TeNi$_{2}$Fe(AsO$_{4}$)$_{3}$ (Imma, no. 74)
functional: ML-r2SCAN+U and PBEsol+U
static dielectric constant: 14

vanadium(III) phosphate (VPO$_{4}$) (Cmcm, no. 63)
functional: ML-PBEsol+U
static dielectric constant: 9

Na$_{3}$Y$_{2}$(BO$_{3}$)$_{3}$ (Amm2, no. 38)
functional: ML-PBEsol+U
static dielectric constant: 10

AlGeTe (P6$_{3}$mc, no. 186)
functional: ML-r2SCAN and r2SCAN+rVV10
static dielectric constant: 10

thallium niobium sulfide Tl$_{3}$NbS$_{4}$ (Pnma, no. 62)
functional: ML-r2SCAN and r2SCAN+rVV10
static dielectric constant: 18

barium strontium molybdenum oxide BaSrMoO$_{4}$ (I4mm, no. 107)
functional: ML-r2SCAN+U and HSE06
static dielectric constant: 22

indium molybdenum oxide In$_{3}$MoO$_{6}$ (I$\bar{4}$, no. 82)
functional: ML-r2SCAN+U+rVV10 and HSE06
static dielectric constant: 13

Gd$_{3}$Mg$_{3}$Sc$_{3}$V$_{2}$O$_{16}$ (P$\bar{1}$, no. 2)
functional: ML-DFT (r2SCAN)
static dielectric constant: 26

potassium nickel oxide K$_{2}$Ni$_{2}$O$_{5}$ (Pna2$_{1}$, no. 33)
functional: ML-DFT (r2SCAN)
static dielectric constant: 8

strontium sulfate (SrSO$_{4}$) (C2/m, no. 12)
functional: ML-hybrid DFT (HSE06)
static dielectric constant: 7

yttrium tungsten nitride Y$_{3}$WN$_{5}$ (P4/nmm, no. 129)
functional: ML-DFT (r2SCAN)
static dielectric constant: 26

ordered Ba$_{2}$In$_{0.125}$Ga$_{0.875}$NbO$_{6}$ (Fm$\bar{3}$m, no. 225)
functional: ML-DFT (r2SCAN)
static dielectric constant: 32